{"formula": "amorphous In63Si37 oxide", "xc": "ML-r²SCAN", "remark": "a learned potential made the glass", "static dielectric constant": 11.1}